Properties predicted by machine learning:

At the ML-DD-RSH-CAM level, MgCaGeO4 [Pnma] shows a predicted bandgap of 7.77 eV.
According to ML-r2SCAN+rVV10, ML HfS2 on a NiAl (110) electrode has an unrelaxed work of separation W_sep of 0.57 J/m².
At the ML-r2SCAN+rVV10 with HSE06 band edges level, a Sn-site vacancy in SnHfSe4 [P4122] (optimal growth conditions for forming the defect) (remark: further charges may be stable) shows an E_form (EF at midgap) of 1.87 eV.
At the ML-r2SCAN level, PdSi on 3C-SiC(110) shows a γ_int of 2.02 J/m².